Surrogate-model predictions

Q: What does surrogate HSE06 give for a nearest-neighbor Sr_Ga–Y_Ga pair in wurtzite GaN?
A: The binding energy ((Sr_Ga–Y_Ga)• from Sr_Ga• + Y_Ga×, > 0 is attractive) is 0.07 eV.

Task: estimate the estimated HSE06 result for Mg on Si's site next to Te on O's site in ZrSiO4 in I41/amd.
Answer: binding energy ((Mg_Si–Te_O)× from Mg_Si′′ + Te_O••, > 0 is attractive) 3 eV